Machine-learning estimates, not calculations

| Compound | Theory | Remark | Result |
|---|---|---|---|
| P212121 GeF2(011) on F-43m CdSe(110) | ML-estimated r2SCAN+rVV10 | - | separation work 0.26 J/m^2 |
| P42/mnm RuO2(100) on C2221 Y3TaO7(100) | ML-estimated r2SCAN+rVV10 | this method failed a lab check: work of separation | separation work 1.14 J/m^2 |
| Nb5Se4 (110) (I4/m)/PdHg (110) (P4/mmm) | ML-estimated r2SCAN+rVV10 | - | separation work 1.17 J/m^2 |
| FeCo (110) (Pm-3m)/FeAs2 (010) (Pnnm) | ML-estimated r2SCAN+rVV10 | this method failed a lab check: work of separation | separation work 2.59 J/m^2 |
| V5Si3 (101) (I4/mcm)/NaBr (110) (Fm-3m) | ML-estimated r2SCAN+rVV10 | this method failed a lab check: work of separation | separation work 0.72 J/m^2 |
| LaPd3 (111) (Pm-3m)/Ta2GaC (0001) (P63/mmc) | ML-estimated r2SCAN+rVV10 | - | separation work 3.91 J/m^2 |
| film of Fe (110) on C-terminated Ti3AlC (111) | ML-estimated r2SCAN+rVV10 | this method has passed no lab check, and failed one on pairs that react | ideal work of separation (W_sep) 4.77 J/m^2 |
| Au (111) (Fm-3m)/ScNi2 (110) (Fd-3m) | ML-estimated r2SCAN+rVV10 | - | separation work 3.43 J/m^2 |
| LaYO3 (100) (Pnma)/BiInO3 (010) (Pna21) | ML-estimated r2SCAN+rVV10 | - | separation work 2.16 J/m^2 |
| Nb3Au (111) (Pm-3n)/Cu (100) (Fm-3m) | ML-estimated r2SCAN+rVV10 | - | separation work 3.41 J/m^2 |
| CoSn2 (110) (I4/mcm)/ScAs (100) (Fm-3m) | ML-estimated r2SCAN+rVV10 | - | separation work 1.01 J/m^2 |
| Hf2Si (101) (I4/mcm)/TiSi2 (001) (Fddd) | ML-estimated r2SCAN+rVV10 | - | separation work 3.27 J/m^2 |
| RuO2 (101) (P42/mnm)/Sr (0001) (P63/mmc) | ML-estimated r2SCAN+rVV10 | - | separation work 2.88 J/m^2 |
| Hf (10-10) (P63/mmc)/CaO (100) (Fm-3m) | ML-estimated r2SCAN+rVV10 | this method failed a lab check: work of separation | separation work 1.44 J/m^2 |
| IrO2 (110) (P42/mnm)/ZrSe3 (001) (P21/m) | ML-estimated r2SCAN+rVV10 | this method failed a lab check: work of separation | separation work 0.71 J/m^2 |
| Fm-3m MgO(100) on Pa-3 RuSe2(100) | ML-estimated r2SCAN+rVV10 | - | separation work 0.5 J/m^2 |